Rough figures, taken from calculations and perturbed at random

| Compound | Symmetry | System | Theory | Remark | Result |
|---|---|---|---|---|---|
| 4H-SiC | P6₃mc, #186 | sulfur-carbon pair (S_C–Cᵢ) | approximate HSE06 hybrid DFT | S_C–C_i(+2) is lower with its parts further apart | ε(+1/+2) − E_v 0.4 eV |
| HfZrO4 | Pc | La on Hf's site next to La on Zr's site, an ordered alloy | approximate HSE06 hybrid DFT | the host may rearrange around La_Hf–La_Zr(+1) | ε(0/+1) − E_v 0.3 eV |
| monoclinic HfO₂ | P2₁/c, #14 | lanthanum-lithium pair (La_Hf–Liᵢ) | approximate HSE06 hybrid DFT | - | pair binding energy (energy released on pairing) for E_F at midgap 0.45 eV |
| alpha-Al₂O₃ | - | chlorine-hydrogen pair (Cl_O–Hᵢ) | approximate HSE06 hybrid DFT | a lower state of Cl_O–H_i(+3) may be missing | pair binding energy (energy released on pairing) for Cl_O• + Hᵢ• + h⁺ -> (Cl_O-Hᵢ)••• 0.7 eV |
| Si | - | carbon-platinum pair (C_Si–Pt_Si) | approximate HSE06 hybrid DFT | - | pair binding energy (energy released on pairing) for neutral defects 0.72 eV |
| monoclinic ZrO₂ | - | gallium-niobium pair (Ga_Zr–Nb_Zr) | approximate HSE06 hybrid DFT | the host may rearrange around Ga_Zr–Nb_Zr(+2); the host may rearrange around Ga_Zr(+1) | pair binding energy (energy released on pairing) for Ga_Zr• + Nb_Zr• -> (Ga_Zr-Nb_Zr)•• -0.13 eV |
| monoclinic Ga₂O₃ | - | fluorine-hydrogen pair (F_O–Hᵢ) | approximate HSE06 hybrid DFT | - | pair binding energy (energy released on pairing) for F_O• + Hᵢ• -> (F_O-Hᵢ)•• -0.29 eV |
| GaN | - | scandium-nitrogen pair (Sc_Ga–Nᵢ) | approximate HSE06 hybrid DFT | - | pair binding energy (energy released on pairing) for Sc_Ga× + Nᵢ′ -> (Sc_Ga-Nᵢ)′ 1.21 eV |